Estimates for ideal, clean interfaces

compound & functional & remark & result \\
\hline
TiN(001)/NaTaO₃(001) interface & surrogate r2SCAN+rVV10 & this method failed a lab check: a work of adhesion's change between two substrates & separation work 1.3 J/m² \\
D0a TaNi₃(001) on orthorhombic Sc₂Se₃(001) & surrogate r2SCAN+rVV10 & this method failed a lab check: work of separation & ideal work of separation (W_sep) 1.6 J/m² \\
Sc(0001)/HfC(001) interface & surrogate r2SCAN+rVV10 & this method has passed no lab check, and failed one on pairs that react & separation work 2.8 J/m² \\
tetragonal TiSb₂(112) on orthorhombic RuB₂(001) & surrogate r2SCAN+rVV10 & - & ideal work of separation (W_sep) 3 J/m² \\
P63/mcm Zr5Si3(10-10) on P63/mmc Hf3Al3C5(0001) & surrogate r2SCAN+rVV10 & - & ideal work of separation (W_sep) 3 J/m² \\
antiperovskite Ti₃AlN(110) on tetragonal Cu₂ZnSiTe₄(110) & surrogate r2SCAN+rVV10 & this method failed a lab check: work of separation & ideal work of separation (W_sep) 2.9 J/m² \\
Zn(0001)/C49-type TiSi₂(111) interface & surrogate r2SCAN+rVV10 & this method has passed no lab check, and failed one on pairs that react & separation work 1.5 J/m² \\
monoclinic Nb₆C₅(021) on orthorhombic Cu₂GeTe₃(121) & surrogate r2SCAN+rVV10 & - & ideal work of separation (W_sep) 1.9 J/m² \\
P63/mmc AuSn(10-10) on P63/mmc Sr(10-11) & surrogate r2SCAN+rVV10 & - & ideal work of separation (W_sep) 2.2 J/m² \\
cubic LaRh₂(111) on monoclinic ZrS₃(001) & surrogate r2SCAN+rVV10 & this method failed a lab check: work of separation & ideal work of separation (W_sep) 1.9 J/m² \\
D0a TaNi₃(100) on TiSi2-type RuAl₂(111) & surrogate r2SCAN+rVV10 & this method failed a lab check: work of separation & ideal work of separation (W_sep) 3.7 J/m² \\
Cmcm ZrGe2(010) on Pa-3 CuS2(100) & surrogate r2SCAN+rVV10 & - & ideal work of separation (W_sep) 2.5 J/m² \\
fcc Ag(111) on cubic CaS(100) & surrogate r2SCAN+rVV10 & this method failed a lab check: work of separation & ideal work of separation (W_sep) 0.7 J/m² \\
orthorhombic YSi(010) on orthorhombic PtSi(011) & surrogate r2SCAN+rVV10 & - & ideal work of separation (W_sep) 2.3 J/m² \\
tetragonal NbPd₃(001) on orthorhombic ScGe₂(001) & surrogate r2SCAN+rVV10 & - & ideal work of separation (W_sep) 3.5 J/m² \\
orthorhombic Pt₂Ge₃(001) on hcp Lu(101̄0) & surrogate r2SCAN+rVV10 & - & ideal work of separation (W_sep) 4.1 J/m² \\
cubic Pd₁₃Te₃(100) on cubic YNiBi(100) & surrogate r2SCAN+rVV10 & this method failed a lab check: work of separation & ideal work of separation (W_sep) 2.5 J/m² \\
CuAu(101)/CdF₂(111) interface & surrogate r2SCAN+rVV10 & this method failed a lab check: a work of adhesion's change between two substrates & separation work 0.7 J/m² \\
trigonal MgI₂(011̄1) on cubic CaS(100) & surrogate r2SCAN+rVV10 & - & ideal work of separation (W_sep) 0.6 J/m² \\
cubic ZnS(111)B on rhombohedral RbLaO₂(0001) & surrogate r2SCAN+rVV10 & - & ideal work of separation (W_sep) 0.4 J/m² \\
cubic PrB₆(111) on fcc Ni(111) & surrogate r2SCAN+rVV10 & - & ideal work of separation (W_sep) 3 J/m² \\
hexagonal Hf₅Al₃N(101̄1) on monoclinic Sc₂Si₂O₇(110) & surrogate r2SCAN+rVV10 & this method failed a lab check: work of separation & ideal work of separation (W_sep) 1.5 J/m² \\
Ba(110) on SiO2(0001) (quartz structure) & surrogate r2SCAN+rVV10 & this method failed a lab check: a work of adhesion's change between two substrates & separation work 0.4 J/m² \\
P3221 SiO2(10-11) on Aea2 Si2CN4(100) & surrogate r2SCAN+rVV10 & - & ideal work of separation (W_sep) 3.3 J/m² \\